1. monoclinic K₂Se₅ (dipotassium pentaselenide) [C2/m, #12]: ML-r2SCAN+rVV10 formation energy -0.67 eV/atom